Within ML-HSE06 + SOC, In0.8125Al0.1875As0.5P0.5/In0.6875Ga0.3125As0.5P0.5 on In0.625Al0.375As(001) (remark: this method failed a lab check) is found to have a hole barrier from the first layer into the second of -0.1 eV.
an InGaAs (In fraction 0.6875)/Al₀.₆₂₅Ga₀.₃₇₅As₀.₆₈₇₅Sb₀.₃₁₂₅ heterostructure, (001) orientation, at the in-plane lattice constant of InP was studied in ML-HSE06 + SOC (remark: this method failed a lab check), where its hole barrier from the first layer into the second equals 0.0 eV.